Compound; Symmetry; System; Theory; Remark; ε(−/0) − Ev [eV]
CdGeSbP; Cc, no. 9; Li_Cd defect; ML-r2SCAN with HSE06 band edges; further charges may be stable; 0.0
CdK₄F₆; R-3c, no. 167; Li_Cd defect; ML-DD-RSH-CAM; further charges may be stable; 4.1
BiCa₂F; P2₁/c, no. 14; Mg_Bi defect; ML-r2SCAN+rVV10 with HSE06 band edges; further charges may be stable; 0.8
CuInSeS₃; I-4m2, no. 119; Br_Se defect; ML-r2SCAN with HSE06 band edges; further charges may be stable; 1.0
ZnMg₅O₆; C2/m, no. 12; Co_Mg defect; ML-HSE06; further charges may be stable; 4.7
HfEr₂SeS₄; Pnma, no. 62; Co_Hf defect; ML-r2SCAN with HSE06 band edges; "further charges may be stable; 4f levels left out"; 0.5
HfS₂; P6₃/mmc, no. 194; Ti_Hf defect; ML-r2SCAN+rVV10 with HSE06 band edges; further charges may be stable; 1.7
BaYAgTe₃; Cmcm; manganese substituting for yttrium; ML-HSE06; further charges may be stable; 0.0
Sc₂Ba₂O₅; Pnma, no. 62; Mn_Sc defect; ML-r2SCAN with HSE06 band edges; further charges may be stable; 2.7
MgCu₂GeTe₂S₂; C2, no. 5; Ga_Ge defect; ML-r2SCAN with HSE06 band edges; further charges may be stable; 0.0
BaSc2Si3O10; P21/m; As on O's site; ML-HSE06; further charges may be stable; 3.5
AlN; F-43m; C on N's site; ML-HSE06; further charges may be stable; 2.0
P; P-1, no. 2; C_P defect; ML-r2SCAN+rVV10 with HSE06 band edges; further charges may be stable; 1.0
ZnCa₅O₆; C2/m, no. 12; F_O defect; ML-HSE06; further charges may be stable; 4.7
PbNaB₅O₉; P2₁/c, no. 14; Be_B defect; ML-r2SCAN with HSE06 band edges; further charges may be stable; 1.3
PNF₂; Cmc2₁, no. 36; O_F defect; ML-HSE06; further charges may be stable; 2.6
MgBa₂As₂; Cmc2₁, no. 36; C_As defect; ML-r2SCAN+rVV10 with HSE06 band edges; further charges may be stable; 0.8
La2LiInSe5; Cmc21; In on La's site; ML-r2SCAN+rVV10 with HSE06 band edges; further charges may be stable; 1.5
BaP₂; P2₁/c, no. 14; V_Ba defect; ML-r2SCAN with HSE06 band edges; further charges may be stable; 0.1
Sc4SiO8; Pnma; Sb on Si's site; ML-r2SCAN with HSE06 band edges; further charges may be stable; 3.2
Zr₇Ba₂O₁₆; R-3, no. 148; Ta_Zr defect; ML-HSE06; further charges may be stable; 5.1
SrAl2O4; P21; Li on Sr's site; ML-HSE06; further charges may be stable; 0.8
ringwoodite (Mg₂SiO₄); -; Co_Mg defect; ML-r2SCAN with HSE06 band edges; further charges may be stable; 6.0
SrTiN2; P4/nmm; Al on Ti's site; ML-r2SCAN with HSE06 band edges; further charges may be stable; 0.4
BeCdSe₂; Pna2₁, no. 33; Ni_Be defect; ML-r2SCAN with HSE06 band edges; further charges may be stable; 2.1
trirutile Ta₂ZnO₆; -; Cr_Ta defect; ML-DD-RSH-CAM; further charges may be stable; 1.3
BaN₆; P2₁/m, no. 11; Si_N defect; ML-HSE06; further charges may be stable; 2.5
Mg₆Se₅S; C2/m, no. 12; N_S defect; ML-DD-RSH-CAM; further charges may be stable; 0.3
Ge₂TeSe; R3m, no. 160; As_Se defect; ML-HSE06; further charges may be stable; 0.0
ZrCa₆Se₈; Fm-3m, no. 225; V_Se defect; ML-r2SCAN with HSE06 band edges; further charges may be stable; 2.7
RbAgTeSe; Cc; Sb on Te's site; ML-HSE06; further charges may be stable; 0.7
AgSbS₂; C2/c, no. 15; Ni_Sb defect; ML-r2SCAN with HSE06 band edges; further charges may be stable; 0.6